Machine-learning estimates, not calculations

ML-r²SCAN+rVV10 run on LaPd3(110) [Pm-3m]/Au(100) [Fm-3m] finished: W_sep = 2.89 J/m^2
ML-r²SCAN+rVV10 run on P-31c Ti3O(10-10) on P41212 SiO2(001) (remark: this method failed a lab check: work of separation) finished: W_sep = 3.4 J/m^2
ML-r²SCAN+rVV10 run on BaAgP(0001) [P63/mmc]/KAuO2(001) [Pmmm] finished: W_sep = 0.13 J/m^2
ML-r²SCAN+rVV10 run on V3S(110) [I-42m]/Nb3B2(110) [P4/mbm] finished: W_sep = 4.18 J/m^2
ML-r²SCAN+rVV10 run on Fm-3m Co2FeAl(111) on Cmcm YGe(010) finished: W_sep = 3.16 J/m^2
ML-r²SCAN+rVV10 run on Th(100) [Fm-3m]/VIr3(100) [Pm-3m] finished: W_sep = 4.48 J/m^2
ML-r²SCAN+rVV10 run on P42/mnm Ti2N(210) on P63/mmc YCuO2(11-20) (remark: this method failed a lab check: work of separation) finished: W_sep = 2.18 J/m^2
ML-r²SCAN+rVV10 run on BaZrN2(001) [P4/nmm]/InGaP2(100) [P-4m2] [zincblende (110)] finished: W_sep = 0.65 J/m^2
ML-r²SCAN+rVV10 run on TaB2(0001) [P6/mmm]/NdMg2(111) [Fd-3m] finished: W_sep = 3.74 J/m^2
ML-r²SCAN+rVV10 run on CoAl(110)/LaOCl(001) (remark: this method failed a lab check: a work of adhesion's change between two substrates) finished: W_sep = 0.42 J/m^2
ML-r²SCAN+rVV10 run on GdGaO3(100) [Pnma]/LiB3O5(100) [Pna21] finished: W_sep = 1.89 J/m^2
ML-r²SCAN+rVV10 run on Cmcm Pd3Te2(110) on R-3m NaLuS2(10-14) (remark: this method failed a lab check: work of separation) finished: W_sep = 0.67 J/m^2